Estimates, from a fitted model

Columns: ML-estimated electron affinity [electron-volts]; ML-estimated bulk modulus K [GPa]; ML-estimated volume per atom [Å³]; ML-estimated thermal conductivity λ [W/(m K)]
Ba3GeSb2Se8: 3.53 32.5 30.1 0.48
Ga5C3N (P63/mmc, #194): 3.58 140 12.40 7.2
Cd0.5Zn1.5O: 3.85 82 14.43 6.4
CK5N2SnBr3: 1.59 17.1 28.8 0.9
lead(IV) iodide: 4.18 10.8 44.2 0.45
BaCd4SiSe7: 4.03 39.6 26.9 0.57
H5C6Br2: 3.14 8.8 12.89 2.5
Mg2Cr2SnO9: 4.91 74 13.02 3.7